According to ML-r2SCAN, Ir and Y on each other's sites in Y3Ir in Pnma (charge: 0) has a total energy change on exchanging the positions of two nearby atoms of 4.8 eV. According to ML-HSE06, Hg4Ag4Ni2Se8O11(1 0 2) surface in P21 (from the bulk band edges) has an ionization potential of 6.1 eV. According to ML-r2SCAN+rVV10, Al2MgSi2O2 in R-3m has a hole eff. mass of 0.5 m_e. According to ML-r2SCAN+rVV10, KF (100)/SrS (100), fit 2 (remark: this method failed a lab check) has a W_sep of 0.4 J m-2.